Source of all values: a machine-learned model estimating the named method's output, not calculations or measurements. Some random noise has been added.

We report the surrogate HSE06 hybrid DFT association energy for neutral defects (energy cost of separating the pair) for Pt on Ge's site next to interstitial Pt in diamond-cubic Ge (Fd-3m) as 1.48 eV.
Result for an iron–fluorine defect pair (Fe_i–F_O) in rocksalt MgO, surrogate HSE06 hybrid DFT level, association energy (neutral pair from neutral constituents, positive means attraction): 1.30 eV.
In the case of the Cr_i defect at the SiGe(001) face beneath a layer of V₃Si (A15) (remark: an idealized interface), the segregation energy per dopant atom from surrogate r2SCAN meta-GGA is -2.8 eV.
The entry for the vacancy–sulfur complex (V<sub>O</sub>–S<sub>O</sub>) in α-SnO records the surrogate HSE06 hybrid DFT pairing energy (neutral pair from neutral constituents, > 0 is attractive) as 0.61 eV.
In the surrogate HSE06 hybrid DFT description of the complex formed by the S interstitial and a Mg substitutional on Si in zincblende Si0.5Ge0.5 (an ordered alloy), the pair binding energy (> 0 is attractive) for neutral pair from neutral constituents is about 1.45 eV.
Next is an interface holding H at 0.83 monolayer coverage between Mo(110) and Fe2P-structured Pd₂Si(101̄1) (remark: this method has passed no lab check, and failed one on pairs that react), where surrogate r2SCAN+rVV10 puts the work of separation after relaxation at 1.9 J/m^2.
